Estimates, from a fitted model

# ML-estimated atomic volume [Å³]; ML-estimated formation enthalpy [eV/atom]
U2Sn2HO12, 14.6 -2.42
UICl, 31 -1.66
I12NaTb6Th, 38 -1.46
UCd2Si2, 20 -0.25
Li2ThSi3O9 (P63/m), 12.3 -3.25
NaNpH₂TeO₇, 12.7 -1.85
URh₄B₄, 11.6 -0.54
Pu₃AuBr₃, 29 -1.47
Na₃UO₄(OH)₂·2H₂O, 10.9 -1.77
ThRh₂Ge₂, 17.9 -0.93
Rb₃U₃Mn₂O₁₃ (P-62c, No. 190), 16.4 -2.88
ThAl₃Os, 18.6 -0.59
PrUGe₃, 22 -0.70
CsUP2.92As0.08O11, 15.9 -2.71
ThH₄P₄Se₁₀, 23 -0.35
O₇PaY₃, 14.1 -3.97